Estimates, from a fitted model

Columns: ML-estimated direct band-gap energy [electron-volts]; ML-estimated Young's modulus [GPa]; ML-estimated heat of formation [eV/atom]; ML-estimated room-temperature thermal conductivity [W/(m K)]; ML-estimated Debye temperature [kelvin]
CuNbO2 is 1.22, 160, -1.93, 11.1, 398
(CH3NH3)3Bi2Cl9 (No. 194) is 3.96, 18.1, -0.54, 0.86, 209
ZrCu3Se4 is 1.74, 55, -0.74, 3.13, 228
AlIn6Te10 is 1.34, 32.3, -0.48, 0.69, 159
(CH3NH3)3Bi2Br9 is 3.11, 16.3, -0.44, 0.81, 169
lithium metathiogermanate (Li2GeS3) is 3.77, 44.2, -1.04, 4.23, 335
Zn0.28Mg0.72O is 5.93, 265, -2.75, 8.5, 753
Bi0.7Cr0.3AgSe2 is 0.62, 49.0, -0.34, 0.371, 164
In0.01Ga0.99Sb (No. 186) is 0.90, 78, -0.22, 12.6, 268
Dy(AlS2)3 is 3.23, 76, -1.60, 1.46, 341
GaPb3BrO4 is 3.62, 46.3, -1.43, 1.20, 181
SrHoAg2SbSe5 is 1.60, 56, -1.09, 0.440, 201